Approximate values: calculated results with some random noise added.

The approximate r²SCAN functional places the relative energy of the most stable configuration found at 4.28 Å separation (q = 0, closest pair set to zero) for barium replacing hafnium adjacent to a missing oxygen atom in monoclinic hafnium oxide (P2$_{1}$/c, monoclinic) at 2.40 eV.
Based on approximate r²SCAN, the relative energy of the most stable configuration found at 3.56 Å separation (q = +2, closest pair set to zero) for fluorine replacing oxygen adjacent to titanium replacing aluminum in α-alumina is estimated at -0.3 eV.
If you need the relative energy of the most stable configuration found at 4.54 Å separation (q = -3, closest pair set to zero) for Mg on Hf's site next to Sc on Hf's site in monoclinic HfO2 (P21/c), approximate r²SCAN gives about -0.16 eV.
What does approximate r²SCAN give for the relative energy of the most stable configuration found at 5.55 Å separation (q = -2, closest pair set to zero) of boron replacing silicon adjacent to gallium replacing silicon in zinc-blende SiGe (ordered alloy structure) (remark: B_Si–Ga_Si(-2) can rearrange into a lower defect)? about 0.0 eV.
For hafnium replacing yttrium adjacent to nitrogen replacing oxygen in cubic yttrium oxide, we find the approximate r²SCAN relative energy of the most stable configuration found at 4.47 Å separation (q = 0, closest pair set to zero) to be about 0.62 eV.
Method: approximate r²SCAN; property: relative energy of the most stable configuration found at 3.79 Å separation (q = 0, closest pair set to zero); structure: aluminum replacing zinc adjacent to nitrogen replacing oxygen in zinc oxide; value: about 0.14 eV.
The approximate r²SCAN functional places the relative energy of the most stable configuration found at 5.67 Å separation (q = +2, closest pair set to zero) for sulfur replacing arsenic adjacent to selenium replacing arsenic in gallium arsenide at -0.21 eV.
Approximate r²SCAN puts the relative energy of the most stable configuration found at 3.35 Å separation (q = -3, closest pair set to zero) for F on O's site next to a vacancy of Ge in rutile GeO2 (P42/mnm) (remark: F_O–v_Ge can rearrange into a lower defect) at 1.48 eV.
For the relative energy of the most stable configuration found at 4.54 Å separation (q = 0, closest pair set to zero) of scandium replacing hafnium adjacent to tantalum replacing hafnium in baddeleyite-type hafnium oxide, approximate r²SCAN yields about -0.10 eV.
The approximate r²SCAN data give the relative energy of the most stable configuration found at 4.17 Å separation (q = +1, closest pair set to zero) for magnesium replacing scandium adjacent to a missing oxygen atom in cubic scandium oxide as 0.77 eV.
Approximate r²SCAN relative energy of the most stable configuration found at 4.0 Å separation (q = -2, closest pair set to zero) for nitrogen replacing oxygen adjacent to scandium replacing hafnium in o-hafnium oxide (Pca2$_{1}$, orthorhombic): -0.20 eV.
